Read every value below as a machine-learned estimate of what the stated method would give, not as a calculation or measurement. Some random noise has been added.

For the CuAu(101)/TaB(111) (CrB structure) interface with 12.9 atoms/nm² of N (remark: not checked against measurements), the ML-predicted r2SCAN relaxed film-substrate work of separation is about 0.5 J/m2.
According to ML-predicted r2SCAN+rVV10, the relaxed separation work for Al(001)/aluminium diboride-type MgB2(10-11) with 1.0e15 atoms/cm² of F between film and substrate (remark: this method has passed no lab check, and failed one on pairs that react) equals 0.91 J/m².
At the ML-predicted r2SCAN+rVV10 level, the relaxed work of separation (impurity left on the energetically preferred surface) for the Cr(110)-on-α-cristobalite-type SiO2(111) interface carrying B impurities at 1.2e15 cm⁻² (remark: this method failed a lab check: a work of adhesion's change between two substrates) is 0.60 J/m².
Property: relaxed interfacial work of separation; system: Ni(111)/Hf-ended SrHfO3(010) (orthorhombic perovskite structure) with 0.55 ML of Zr between film and substrate (remark: this method failed a lab check: a work of adhesion's change between two substrates); ML-predicted r2SCAN+rVV10 value: 2.0 J/m².
Estimated separation energy per unit area (after relaxation, impurity kept on the side that minimizes the energy) for the Cu(111)/rhombohedral trifluoride-type AlF3(01-12) stack with P at 1/4 monolayer coverage between the layers (remark: not checked against measurements) (ML-predicted r2SCAN): about 0.52 J/m2.
When an overlayer of Zn(0001) on FeB-type HfSi(111) with 1.3e15 atoms/cm² of F at the buried interface (remark: not checked against measurements) is treated with ML-predicted r2SCAN, the work of separation (relaxed, with the impurity staying on whichever surface gives the lower energy) is 0.27 J/m2.
The table lists the ML-predicted r2SCAN+rVV10 relaxed work of separation (cost per unit area of detaching the film, with the impurity on the more favourable face) for the W(110)/S-ended 211 MAX-type Ti2SC(0001) boundary decorated with 10.2 atoms/nm² of C (remark: this method has passed no lab check, and failed one on pairs that react) as 1.2 J/m².
In ML-predicted r2SCAN+rVV10, the work of separation (relaxed, with the impurity staying on whichever surface gives the lower energy) associated with CuAu(101) bonded to TiSi2(010) (C49 structure) with H impurities at 2.4e14 cm⁻² in between (remark: this method has passed no lab check, and failed one on pairs that react) is about 2.8 J/m2.
For an overlayer of CuZn(110) on ZrN(001) (rock salt structure) with 7.4 B atoms per square nanometre at the buried interface (remark: not checked against measurements), we find the ML-predicted r2SCAN work of separation (relaxed, with the impurity staying on whichever surface gives the lower energy) to be about 2.88 J/m2.
The ML-predicted r2SCAN+rVV10 relaxed work of separation for W(110) on TiC(110) (rock salt structure) with S at 1/4 monolayer coverage where the two meet (remark: this method has passed no lab check, and failed one on pairs that react) is about 2.7 J/m2.
